Estimates from a network trained on simulations for real and hypothetical materials (not calculations).

## Y2RhSb (space group C2/m, #12)
ML-DFT-r2SCAN results
estimated bandgap energy: 0.00 eV

## SiS3 (space group Cc, #9)
ML-r²SCAN+rVV10 results
ΔH_f: -0.53 eV atom⁻¹